Q: What does ML-r2SCAN+rVV10 give for glassy GeSbTeSe (atomic ratio Ge:Sb:Te:Se = 34:17:16:33) (remark: a learned potential made the glass)?
A: The density is 5.21 g/cm3.

Q: What does ML-r²SCAN give for amorphous Pd0.41Co0.25B0.21P0.13 (remark: a learned potential made the glass)?
A: The density is 8.55 g/cm3.

Task: estimate the ML-r2SCAN+rVV10 result for amorphous Sn55In26Fe19 oxide (remark: a learned potential made the glass).
Answer: density 6.49 g/cm3

Q: What does ML-r2SCAN+rVV10 give for amorphous Si78Y22 oxynitride with 30% N (remark: a learned potential made the glass)?
A: The density is 3.26 g/cm3.

Q: What does ML-r2SCAN+rVV10 give for amorphous Al70Si16Hf9La5 oxide (remark: a learned potential made the glass)?
A: The density is 3.93 g/cm3.

Q: What does ML-r2SCAN+rVV10 give for glassy Te₂₅.₃Ge₈O₆₆.₇ (remark: a learned potential made the glass)?
A: The density is 5.31 g/cm3.

Task: estimate the ML-r2SCAN+rVV10 result for glassy AlGeSbTe (atomic ratio Al:Ge:Sb:Te = 16:50:21:13) (remark: a learned potential made the glass).
Answer: density 5.23 g/cm3

Task: estimate the ML-r²SCAN result for glassy FeSiB (atomic ratio Fe:Si:B = 43:18:39) (remark: a learned potential made the glass).
Answer: density 6.04 g/cm3

Task: estimate the ML-r2SCAN+rVV10 result for glassy Ti₂₅.₅Ta₃.₉Hf₃.₃O₆₇.₃ (remark: a learned potential made the glass).
Answer: density 5.14 g/cm3

Q: What does ML-r²SCAN give for non-crystalline WCrSiP (atomic ratio W:Cr:Si:P = 45:26:12:17) (remark: a learned potential made the glass)?
A: The density is 12.37 g/cm3.

Task: estimate the ML-r2SCAN+rVV10 result for amorphous Al46Pb39P9B6 oxide (remark: a learned potential made the glass).
Answer: density 5.49 g/cm3

Task: estimate the ML-r2SCAN+rVV10 result for amorphous Se oxynitride with 14% N (remark: a learned potential made the glass).
Answer: density 4.15 g/cm3